Machine-learning estimates, not calculations

According to ML-r2SCAN+rVV10, cubic cesium lead chloride (100) on trigonal praseodymium oxyselenide (011̄1) has a work of separation W_sep of 0.54 J/m^2.

According to ML-r2SCAN+rVV10, orthorhombic scandium monogermanide (010) on triclinic CaGe₂O₅(100) (remark: this method failed a lab check: work of separation) has a work of separation W_sep of 2.11 J/m^2.